Surrogate-model predictions

Formula & Case & Functional & Fixed-charge binding energy for Re_Hf(-2) + Si_Hf(-2) → Re_Hf–Si_Hf(-4) [eV] \\
\hline
ferroelectric orthorhombic HfO2 & Re on Hf's site next to Si on Hf's site & surrogate HSE06 & -0.15 \\